Learned estimates of DFT results for possibly hypothetical materials (not simulated directly):

* LaGa3C3 (P63mc): ML-r2SCAN heat of formation -0.06 eV atom⁻¹
* Cd4BeO5 (I41/amd, No. 141): ML-r2SCAN heat of formation -1.46 eV atom⁻¹
* TiMnNb2 (Fm-3m, No. 225): ML-r2SCAN heat of formation 0.07 eV atom⁻¹
* Pd4Zn8Tl (Pmm2): ML-r2SCAN heat of formation -0.31 eV atom⁻¹